Surrogate-model predictions for real and hypothetical materials.

amorphous Al59Si41 oxynitride with 11% N was studied in an ML model of a learned potential, where its dens. equals 2.69 g cm⁻³.

glassy SiTaScOxNy (Si:Ta:Sc = 72:19:9, O:N = 92:8) was studied in an ML model of a learned potential, where its dens. equals 3.36 g cm⁻³.

glassy SiYTiOxNy (Si:Y:Ti = 47:45:8, O:N = 77:23) was studied in an ML model of a learned potential, where its dens. equals 3.97 g cm⁻³.

glassy Sc0.67Si0.33O1.665 was studied in an ML model of a learned potential, where its dens. equals 3.34 g cm⁻³.